Sn(100)/Nb2C(01−12) (anti-CdI2 structure) by ML-r²SCAN+rVV10 -> interface spacing 1.86 Å
Au(111)/TiSi2(001) (C54 structure) by ML-r²SCAN+rVV10 -> interface spacing 2.19 Å
W(110)/ZrO2-terminated BaZrO3(001) (cubic perovskite structure) by ML-r²SCAN+rVV10 -> interface spacing 2.00 Å
Ni(001)/Ta-terminated Ta2B(001) (CuAl2 structure) by ML-r²SCAN+rVV10 -> interface spacing 2.03 Å
Mo(110)/PtSi(011) (MnP structure) by ML-r²SCAN+rVV10 -> interface spacing 1.91 Å
Rh(111)/Si-terminated V3Si(111) (A15 structure) by ML-r²SCAN+rVV10 -> interface spacing 1.52 Å
Fe(110)/MoN(10−11) (δ-MoN structure) by ML-r²SCAN+rVV10 -> interface spacing 1.72 Å
In(101)/MgF2(110) (rutile structure) by ML-r²SCAN+rVV10 -> interface spacing 2.52 Å
Bi(0001)/ZnWO4(010) (wolframite structure) by ML-r²SCAN+rVV10 -> interface spacing 2.68 Å
Pd(111)/Ta-terminated TaN(10−11) (tungsten carbide structure) by ML-r²SCAN+rVV10 -> interface spacing 2.16 Å
V(110)/B-terminated NbB2(0001) (aluminium diboride structure) by ML-r²SCAN+rVV10 -> interface spacing 1.55 Å
Pd(001) on Ta2C(01−12) (anti-CdI2 structure) by ML-r²SCAN+rVV10 -> interface spacing 1.62 Å